{"formula": "cubic Laves phase LuIr2(110)/hexagonal WSe2(0001) junction, coincidence cell 2", "xc": "ML-r2SCAN+rVV10", "remark": "this method failed a lab check", "interface separation energy [J/m2]": 1.19}
{"formula": "Fe8In8Zn6Al3Hf", "sg": "P3m1, trigonal", "xc": "ML-DFT-r2SCAN", "predicted energy band gap [eV]": 0.00}
{"formula": "Al12Nb3Mg2Na3O29", "sg": "P21/c, monoclinic", "xc": "ML-DFT-r2SCAN", "ε_∞": 3.20}
{"formula": "AgPb on top of a-ZrO2", "xc": "ML-DFT-r2SCAN", "remark": "a learned potential made the glass; this method failed a lab check", "eWF [eV]": 4.08}